Surrogate-model predictions for real and hypothetical materials (not simulated directly)

According to ML-r2SCAN, Li2SrCaAl6N8 (space group P42/m) has an electronic permittivity by r2SCAN of 4.62. According to ML-r2SCAN, K2CuF4 (space group Cmce) has an electronic permittivity of 2.36. According to ML-r2SCAN and PBEsol+U, Ac6IrO12 (space group R-3) has an electronic permittivity of 5.81. At the ML-r2SCAN level, Rb2PO3F (space group Pnma) shows an electronic permittivity of 2.22. At the ML-HSE06 level, ThGeS4 (space group P2_1/c) shows an electronic permittivity of 6.29. According to ML-r2SCAN+U and HSE06, Cs2CaO4 (space group Pnma) has an electronic permittivity of 2.69. At the ML-HSE06, on the structure from r2SCANh level, Ca2Si2N3P (space group C2) shows an electronic permittivity in HSE06 of 5.23. According to ML-HSE06, Tl2PtBrCl3 (space group Pmn2_1) has an electronic permittivity of 4.14. According to ML-HSE06, LaPO2(TeO3)2 (space group Cmce) has an electronic permittivity of 3.57. At the ML-r2SCAN level, PbF2 (space group P4_12_12) shows an electronic permittivity of 3.29. According to ML-r2SCAN, InScO3 (space group P6_3/mmc) has an electronic permittivity by r2SCAN of 4.21. At the ML-r2SCAN level, Y2MgGeO6 (space group C2) shows an electronic permittivity by r2SCAN of 3.62.